Machine-learning estimates for known or invented materials.

Formula	Space group	Functional	Bulk modulus [GPa]
Pd3Al	Pm-3m	ML-r2SCAN meta-GGA	179
G-phase Sc6Ni16Si7	-	ML-r2SCAN meta-GGA	175
PrPdO3	Pnma	ML-r2SCAN+U	163
In2Fe5F21	Pbca	ML-r2SCAN+U	46.8
ordered ZnSi0.125Ge0.875Sb0.5As1.5	Imm2	ML-r2SCAN meta-GGA	64
NiWGeO6	R3m	ML-r2SCAN+U	194
NH4ReO4	P63	ML-r2SCAN+rVV10	25.1
Ga4Sb6Se15	Cc	ML-r2SCAN meta-GGA	19.4
V3CZn	Cmcm	ML-r2SCAN meta-GGA	182
LaY4Cr2Si6C3	P4/mmm	ML-r2SCAN meta-GGA	115
Zn4O3Se	R3m	ML-r2SCAN meta-GGA	116
Th2N2As	C2/c	ML-r2SCAN meta-GGA	101
NiCuO2	I41/amd	ML-r2SCAN+U	184
ThCu2Sb2	P4/nmm	ML-r2SCAN meta-GGA	96
Nb4Te3I5	P1	ML-r2SCAN+D4	28.5
Y2Hf2TiIrRh2	R-3m	ML-r2SCAN meta-GGA	130
V10Si3Rh2	Pmm2	ML-r2SCAN meta-GGA	225
ordered Na0.5Li0.5O	Cmme	ML-r2SCAN meta-GGA	65
La4CoOs	P21/c	ML-r2SCAN meta-GGA	41.0
chromium	Cmcm	ML-r2SCAN meta-GGA	108
Zn15PtS16	Cm	ML-DFT (PBEsol)	77
GeRu2O6	P-3m1	ML-r2SCAN+rVV10	236
ordered Mg0.75Zn0.25H2PbO4	P-1	ML-r2SCAN+rVV10	92
Sn2MgRh3	P21/m	ML-r2SCAN meta-GGA	148
BaBe4Ge2N6	P-1	ML-r2SCAN meta-GGA	155
CoPd8	P-3m1	ML-r2SCAN meta-GGA	183
Sc3Te4	C2/m	ML-r2SCAN+rVV10	48.4
Cs4Ca3F10	I4/mmm	ML-r2SCAN meta-GGA	44.8
CuScV2C4	P-3m1	ML-r2SCAN meta-GGA	227
Ba3Sb2S8	P-3m1	ML-r2SCAN+rVV10	35.1
BeZn3Bi4O16	I41md	ML-r2SCAN meta-GGA	140
PaGe3	Pm-3m	ML-r2SCAN+rVV10	116